A fitted model's guesses for real and hypothetical materials:

ML-r2SCAN+rVV10 predicts that W-terminated W2B (001) with a NiAl (110) overlayer (remark: this method failed a lab check) has an interface separation energy of 4.43 J/m².
ML-r2SCAN+rVV10 gives amorphous Si46Ba22La21B11 oxide (remark: a learned potential made the glass) a formation energy E_f of -3.23 eV atom⁻¹.
ML-r2SCAN meta-GGA predicts that monoclinic Ta2W5Mo5 (C2/m) has an estimated VBM–CBM gap of 0.00 eV.
ML-r2SCAN with HSE06 band edges gives La3In on AlGaAs2(110) (remark: this method failed a lab check) a φBn of 0.73 eV.
ML-r2SCAN meta-GGA gives a film of PdV on a-HfSiO4 (remark: a learned potential made the glass; this method failed a lab check) a Φm,eff of 4.47 eV.
ML-r2SCAN meta-GGA predicts that the (101) surface of tetragonal Ti3Os2 (P4/mmm) has a r²SCAN adsorption energy of CH3 of -0.41 eV.
ML-r2SCAN meta-GGA gives amorphous In–Te–Se (4 at.% In, 36 at.% Te and 60 at.% Se) (remark: a learned potential made the glass) a low-frequency dielectric constant of 21.9.
ML-HSE06 hybrid DFT gives the (10-1) surface of monoclinic Cd2Ge3O8 (C2/m) (from the bulk band edges) a VBM depth below vacuum of 8.20 eV.
ML-r2SCAN meta-GGA predicts that Ca4AuBi (P21/m) has an ωp of 1.88 eV.
ML-r2SCAN+U predicts that NiNb2O6 (P-1) has an effective mass of electrons of 2.8 m_0.
ML-r2SCAN+rVV10 predicts that amorphous Ge14Sb16S63Te7 (remark: a learned potential made the glass) has a density (d) of 3.46 g/cm³.
ML-HSEsol predicts that orthorhombic Na2MgO2 (Cmcm) has an estimated VBM–CBM gap of 4.05 eV.